{"formula": "tetragonal praseodymium oxyselenide", "sg": "No. 139", "xc": "ML-DFT-r2SCAN", "electron effective mass in the ab plane [m0]": 0.91}
{"formula": "tetragonal Ca2Y2BrO4F", "sg": "No. 123", "xc": "ML-r²SCAN+rVV10", "electron effective mass in the ab plane [m0]": 0.53}
{"formula": "trigonal YHfSbO6", "sg": "No. 163", "xc": "ML-DFT-r2SCAN", "electron effective mass in the ab plane [m0]": 0.57}
{"formula": "hexagonal indium(II) oxide", "sg": "No. 194", "xc": "ML-r²SCAN+rVV10", "electron effective mass in the ab plane [m0]": 0.155}